ML estimates:

Within ML-r2SCAN, Sr6CaCdO8 [Cmmm] (temp. 300 K) is found to have a k_L (no isotope scattering) of 5.3 W/m-K.
Within ML-r2SCAN+rVV10, Sr2In2S5 [P-3m1] is found to have an isotropic average of the lattice thermal conductivity tensor at room temperature without isotopic disorder (phonon Boltzmann equation, r2SCAN meta-GGA) of 5.5 W/m-K.
Within ML-r2SCAN+rVV10, Cd2Ga2Cu2P2S3 [R3m] is found to have an isotropic average of the lattice thermal conductivity tensor at room temperature without isotopic disorder (phonon Boltzmann equation, r2SCAN meta-GGA) of 3.8 W/m-K.
Within ML-r2SCAN, Na8Fe7AgGe14O44 [C2] (temperature: 300) is found to have an isotropic average of the lattice thermal conductivity tensor at room temperature without isotopic disorder (phonon Boltzmann equation, r2SCAN meta-GGA) of 2.19 W/m-K.